ML estimates (not simulated directly).

We ran ML-r²SCAN on amorphous Si80W20 oxide (remark: a learned potential made the glass) and found that its static relative permittivity is 4.76.
When the cubic NaBr (100)/SiO2 (101) [P41212] heterointerface, lattice match 3 is calculated with ML-r2SCAN+rVV10 with HSE06 band edges, the valence band offset E_v(NaBr) − E_v(SiO2) is 2.01 eV.
We ran ML-r²SCAN on Mo2NiPd6 (Fmmm) and found that its bulk modulus is 216 GPa.
When amorphous Sn76Al24 is calculated with ML-r²SCAN (remark: a learned potential made the glass), the mass density (ρ) is 5.59 g/cm3.
When LiCeS2 (I41/amd) is calculated with ML-r²SCAN, the estimated electronic band gap is 0.49 eV.
When RbCdF3 (Pnma) is calculated with ML-HSE, the high-frequency relative permittivity is 2.22.
When La2Au3Ga4Ge (P-4m2) is calculated with ML-r²SCAN, the estimated electronic band gap is 0.00 eV.
When the PbHfO3–BaxSr1−xZrO3 (x = 0.5) heterointerface, pseudomorphic on PrScO3(001) is calculated with an ML model of a dielectric-dependent hybrid+SOC (remark: this method failed a lab check), the valence band offset E_v(PbHfO3) − E_v(Ba0.5Sr0.5ZrO3) is 1.25 eV.
We ran ML-r2SCAN with hybrid band edges on the 4H-SiC–amorphous B0.5Al0.5O1.29N0.14 interface (remark: a learned potential made the glass; this method failed a lab check) and found that its conduction band offset E_c(B0.5Al0.5O1.29N0.14) − E_c(4H-SiC) is 1.93 eV.
When SrZrSiF2 (P21) is calculated with ML-r²SCAN (remark: without LO-TO splitting), the top zone-centre optical mode is 427 cm⁻¹.
When TcO3F (P21/c) is calculated with ML-r2SCAN+rVV10, the hole eff. mass is 7.6 m0.
We ran ML-r²SCAN on the a-SiO2/a-HfO2 heterostructure with a ternary oxide interlayer of 75 cation% Li and 25 cation% Ba (remark: a learned potential made the glass; this method failed a lab check; the HfO2 is largely crystalline) and found that its V_t shift is -1.066 V.
We ran ML-r2SCAN+rVV10 on Gd3Se5Cl7 (P42/mnm) and found that its modulus of rigidity (G) is 14.4 GPa.
When ScGaSi (Cmcm) is calculated with ML-GGA-PBEsol, the bulk modulus is 95 GPa.
When C11H21O2Nb (P-1) is calculated with ML-r2SCAN+rVV10, the hole eff. mass is 15.5 m0.
We ran ML-r²SCAN on the SrPd2Mg5 (1 0 0) surface (Immm) and found that its WF is 3.40 eV.
We ran ML-r2SCAN+rVV10 on Li2V15NiGe4 (R-3m) and found that its bulk modulus is 152 GPa.
When largely disordered ScV on amorphous ZrO2 with 7 O/nm² between them is calculated with ML-r²SCAN (remark: a learned potential made the glass; this method failed a lab check), the eWF is 3.46 eV.
We ran ML-r²SCAN on the MgCd2O3 (0 1 0) surface (Cc) and found that its chlorine adsorption energy calculated with the r²SCAN functional is -0.15 eV.
We ran ML-HSE06+SOC on InP0.5625Sb0.4375/In0.25Al0.75Sb on In0.8125Al0.1875As(001) (remark: this method failed a lab check) and found that its conduction band offset E_c(In0.25Al0.75Sb) − E_c(InP0.5625Sb0.4375) is 0.74 eV.
We ran ML-r²SCAN on BaMgGe (P4/nmm) and found that its plasma frequency ω_p is 0.83 eV.
When the (101) surface of AgFe2S3 (Cmce) (from the bulk band edges) is calculated with ML-HSE, the E_vac − E_VBM is 6.69 eV.
When YSc6Ga3IrPt (P3m1) is calculated with ML-r²SCAN, the bulk modulus is 90 GPa.
We ran ML-r²SCAN on the a-SiO2/a-HfO2 heterostructure with a ternary oxide interlayer of 75 cation% B and 25 cation% Sm (remark: a learned potential made the glass; this method failed a lab check; the HfO2 is largely crystalline) and found that its V_t shift is -0.273 V.